# Machine-learning estimates

## melt-quenched amorphous BO (atomic ratio B:O = 77:23, 2.646 g/cc)
ML-r2SCAN+rVV10 results
remark: a learned potential made the glass; the potential biases the coordination
average atomic coordination: 5

## melt-quenched amorphous ZrSi (atomic ratio Zr:Si = 18:82, 2.313 g/cc)
ML-r2SCAN+rVV10 results
remark: a learned potential made the glass; the potential biases the coordination
average atomic coordination: 5

## melt-quenched amorphous GeSiSe (atomic ratio Ge:Si:Se = 27:12:61)
ML-r2SCAN+rVV10 results
remark: a learned potential made the glass
average atomic coordination: 3

## amorphous Ga11Te86S3
ML-r2SCAN+rVV10 results
remark: a learned potential made the glass
average atomic coordination: 2

## melt-quenched amorphous SbCH (atomic ratio Sb:C:H = 27:60:13, 2.265 g/cc)
ML-r2SCAN+rVV10 results
remark: a learned potential made the glass; the potential biases the coordination
average atomic coordination: 3

## amorphous Ge5Si6Te89
ML-r2SCAN+rVV10 results
remark: a learned potential made the glass
average atomic coordination: 2

## a-Fe6CoB3
ML-r2SCAN meta-GGA results
remark: a learned potential made the glass
average atomic coordination: 12

## amorphous Pb33C40H27 at 1.987 g/cm³
ML-r2SCAN+rVV10 results
remark: a learned potential made the glass; the potential biases the coordination
average atomic coordination: 4

## melt-quenched amorphous GeAsTe (atomic ratio Ge:As:Te = 28:17:55)
ML-r2SCAN+rVV10 results
remark: a learned potential made the glass
average atomic coordination: 3

## melt-quenched amorphous C:H (46 at.% C and 54 at.% H, 1.831 g/cc)
ML-r2SCAN+rVV10 results
remark: a learned potential made the glass; the potential biases the coordination
average atomic coordination: 4

## melt-quenched amorphous TaNH (atomic ratio Ta:N:H = 57:13:30, 2.014 g/cc)
ML-r2SCAN+rVV10 results
remark: a learned potential made the glass; the potential biases the coordination
average atomic coordination: 7

## a-CoWP (atomic ratio Co:W:P = 51:45:4)
ML-r2SCAN meta-GGA results
remark: a learned potential made the glass
average atomic coordination: 12

## melt-quenched amorphous ZrGeTeS (atomic ratio Zr:Ge:Te:S = 5:24:17:54)
ML-r2SCAN+rVV10 results
remark: a learned potential made the glass
average atomic coordination: 3

## amorphous copper-silicon-nitrogen (80 at.% Cu, 16 at.% Si and 4 at.% N, 2.705 g/cc)
ML-r2SCAN+rVV10 results
remark: a learned potential made the glass; the potential biases the coordination
average atomic coordination: 8

## amorphous Si32Te44Se24
ML-r2SCAN+rVV10 results
remark: a learned potential made the glass
average atomic coordination: 3

## melt-quenched amorphous GaSnGeB (atomic ratio Ga:Sn:Ge:B = 38:4:30:28)
ML-r2SCAN+rVV10 results
remark: a learned potential made the glass
average atomic coordination: 6

## melt-quenched amorphous HfSbSe (atomic ratio Hf:Sb:Se = 29:35:36)
ML-r2SCAN+rVV10 results
remark: a learned potential made the glass
average atomic coordination: 5

## amorphous Ge47Te33Se20
ML-r2SCAN+rVV10 results
remark: a learned potential made the glass
average atomic coordination: 3

## melt-quenched amorphous GeBTeS (atomic ratio Ge:B:Te:S = 6:24:25:45)
ML-r2SCAN+rVV10 results
remark: a learned potential made the glass
average atomic coordination: 3

## melt-quenched amorphous SiC1.703 (2.298 g/cc)
ML-r2SCAN+rVV10 results
remark: a learned potential made the glass; the potential biases the coordination
average atomic coordination: 4

## melt-quenched amorphous HfAsTeSe (atomic ratio Hf:As:Te:Se = 59:12:3:26)
ML-r2SCAN+rVV10 results
remark: a learned potential made the glass
average atomic coordination: 9

## a-FeYC (atomic ratio Fe:Y:C = 48:47:5)
ML-r2SCAN meta-GGA results
remark: a learned potential made the glass
average atomic coordination: 12

## a-CoHfSi (atomic ratio Co:Hf:Si = 67:18:15)
ML-r2SCAN meta-GGA results
remark: a learned potential made the glass
average atomic coordination: 12

## a-FeNbSi (atomic ratio Fe:Nb:Si = 67:13:20)
ML-r2SCAN meta-GGA results
remark: a learned potential made the glass
average atomic coordination: 12